1. Tl2LaBr5 [Pnma]: ML-r²SCAN+rVV10 effective mass of electrons 3.1 m_e
2. Na3Ca2MgCl9 [P-3m1]: ML-r²SCAN+rVV10 effective mass of electrons 0.46 m_e
3. SrMnAs2O7 [P1]: ML-r²SCAN+U effective mass of electrons 0.47 m_e
4. Sr2SiSeS3 [Pmm2]: ML-r2SCAN effective mass of electrons 0.59 m_e
5. Mg2NiWO6 [P1]: ML-r²SCAN+U effective mass of electrons 4.4 m_e
6. CaMg3As2O8F2 [P-1]: ML-r2SCAN effective mass of electrons 0.50 m_e
7. C15H10ClNO4S [P-1]: ML-r²SCAN+rVV10 effective mass of electrons 8.6 m_e
8. Li4Mg7V7As7O38 [R-3m]: ML-r2SCAN effective mass of electrons 15.1 m_e
9. PbIn2ThTe4 [P-42m]: ML-r²SCAN+rVV10 effective mass of electrons 0.51 m_e
10. Fr3Y2(AsO4)3 [C2/c]: ML-r2SCAN effective mass of electrons 0.43 m_e
11. AgHSe2O6F3 [P1]: ML-r²SCAN+rVV10 effective mass of electrons 10.1 m_e
12. RbLiZrBr6 [P-31c]: ML-r²SCAN+rVV10 effective mass of electrons 10.5 m_e
13. Cs3K3CdCl8 [R-3m]: ML-r²SCAN+rVV10 effective mass of electrons 0.59 m_e
14. BaAsTe3 [P212121]: ML-r²SCAN+rVV10 effective mass of electrons 0.44 m_e
15. ordered Na0.8Li0.2Br [Pmm2]: ML-r²SCAN+rVV10 effective mass of electrons 0.36 m_e
16. CeZnN2 [Pnma]: ML-r2SCAN effective mass of electrons 8.7 m_e
17. BiInBr6 [C2]: ML-r²SCAN+rVV10 effective mass of electrons 1.22 m_e
18. YAlSe3 [C2/c]: ML-r2SCAN effective mass of electrons 0.87 m_e
19. HfSnSe3 [Pnma]: ML-r²SCAN+rVV10 effective mass of electrons 0.68 m_e
20. bismuth trichloride (BiCl3) [R-3]: ML-r²SCAN+rVV10 effective mass of electrons 1.42 m_e
21. NaRuCl6 [R-3m]: ML-r²SCAN+rVV10 effective mass of electrons 4.6 m_e
22. Y11CuW12O48 [P1]: ML-r²SCAN+U effective mass of electrons 8.3 m_e
23. RbNbO(OH)4 [P-1]: ML-r2SCAN effective mass of electrons 5.5 m_e
24. Ba4PaMn4Cd2O16 [C2]: ML-r²SCAN+U effective mass of electrons 5.4 m_e
25. CdGe2As2Se9 [C2/m]: ML-r²SCAN+rVV10 effective mass of electrons 0.39 m_e
26. K2Tl4Sn3Se6 [Cmc21]: ML-r²SCAN+rVV10 effective mass of electrons 0.40 m_e
27. FrNb(PO4)2 [C2/m]: ML-r2SCAN effective mass of electrons 1.64 m_e
28. Ag2Ga2SnS6 [C2/m]: ML-r2SCAN effective mass of electrons 0.48 m_e
29. Rb11Ba2InBi6O18 [P21/c]: ML-r²SCAN+rVV10 effective mass of electrons 1.46 m_e
30. CoTaF6 [Fm-3m]: ML-r²SCAN+U effective mass of electrons 21.7 m_e
31. Sr3Ge2O7 [Ccce]: ML-HSE06 effective mass of electrons 0.36 m_e
32. SrMgZnP2 [P1]: ML-r2SCAN effective mass of electrons 0.41 m_e